Estimates, from a fitted model

Table. ML-estimated photoemission threshold [eV].
Tl$_{0.8}$K$_{0.2}$Ag$_2$Te$_2$: 4.99
CdMgTe$_2$: 6.20
ClEu$_5$O$_{12}$Si$_3$: 5.01
Ca$_{0.97}$La$_{0.03}$TiO$_3$: 7.08
GeH5N2SnBr3: 6.01
LiO$_6$ReSr$_2$: 6.35
Dy0.5B0.5TaO4: 8.41
AsCsK$_2$ (Fm$\bar{3}$m): 1.93
ZnH$_5$CBr$_3$N$_2$: 6.75